Estimates, from a fitted model

Columns: ML-estimated elastic stiffness constant C44 [GPa]; ML-estimated characteristic Debye temperature [kelvin]
AuLa4: 19.0 153
cubic Mo0.38V0.62 (Im-3m): 41.8 389
Ta0.94Na0.06S2: 17.4 235
SiPd3: 71 320
hexagonal Ti0.92Ta0.08B1.97 (P6/mmm): 261 1098
Cs5Ni19: 19.6 221
Pd0.01Zr0.99: 33.9 279
CdAg2Sb2Te5: 16.7 165
KSrF3: 17.0 336
Pd24Cl5: 45.8 251
BiTlO3: 37.0 237
Ca0.9Sr0.1: 13.1 219
Nd0.2Ca0.8Si2: 50.0 432
NbAgI6: 8.3 110
NdGa3: 43.6 280
NaLi3Cr2O8: 25.3 423